| Crystal | Space group | Case | Theory | Defect formation enthalpy ΔHf [eV] |
|---|---|---|---|---|
| tetragonal Ru2YGe2 | I4/mmm | neutral missing Ru atom (v_Ru), Ru-rich limit | ML-DFT (r2SCAN) | 1.36 |
| cubic Ta3Si | Pm-3n | neutral missing Ta atom (v_Ta), Ta-rich limit | ML-DFT (r2SCAN) | 2.00 |
| tetragonal FeEuF4 | I4_1/a | neutral missing F atom (v_F), F-rich limit | ML-DFT (r2SCAN) | 5.66 |
| cubic Al3NbY9N4 | Pm-3m | neutral missing N atom (v_N), N-rich limit | ML-DFT (r2SCAN) | 4.27 |
| monoclinic Nb2InO6 | C2/m | neutral missing O atom (v_O), O-rich limit | ML-DFT (r2SCAN) | 4.01 |
| BaMn2NHTe2 | Imm2 | neutral N vacancy, N-rich | ML-DFT (r2SCAN) | 2.22 |
| monoclinic FeMnSi | Cm | neutral missing Si atom (v_Si), Si-rich limit | ML-DFT (r2SCAN) | 2.20 |
| orthorhombic In4RuSr | Pmma | neutral missing Sr atom (v_Sr), Sr-rich limit | ML-DFT (r2SCAN) | 2.70 |
| orthorhombic In4IrLa | Pmma | neutral missing Ir atom (v_Ir), Ir-rich limit | ML-DFT (r2SCAN) | 1.54 |
| monoclinic Sn2HfO6 | C2/c | neutral missing O atom (v_O), O-rich limit | ML-DFT (r2SCAN) | 3.46 |
| cubic Ga8As7P | F-43m | neutral missing Ga atom (v_Ga), Ga-rich limit | ML-DFT (r2SCAN) | 3.81 |
| rhombohedral AcNaTeS | R3m | neutral missing S atom (v_S), S-rich limit | ML-r2SCAN+rVV10 | 5.28 |
| trigonal tin ditelluride (SnTe2) | P-3m1 | neutral missing Te atom (v_Te), Te-rich limit | ML-r2SCAN+rVV10 | 0.90 |
| rhombohedral AuNi3Si6 | R-3m | neutral missing Ni atom (v_Ni), Ni-rich limit | ML-DFT (r2SCAN) | 2.36 |
| Mg5Ti2Ru6O21 | I4/mmm | neutral O vacancy, O-rich | ML-DFT (r2SCAN) | 3.46 |
| Na3P3O9·6H2O | P-1 | neutral P vacancy, P-rich | ML-DFT (r2SCAN) | 10.41 |